# Estimates from a network trained on simulations for possibly hypothetical materials

ML-DFT-r2SCAN run on Mg5TaIn (P1) (remark: without LO-TO splitting) finished: ω_max(Γ) = 314 cm⁻¹
ML-r2SCAN+rVV10 run on Nb₂CuSe₄ (2L) (remark: this method failed a lab check) finished: energy per unit area required to separate the layers = 0.402 J m⁻²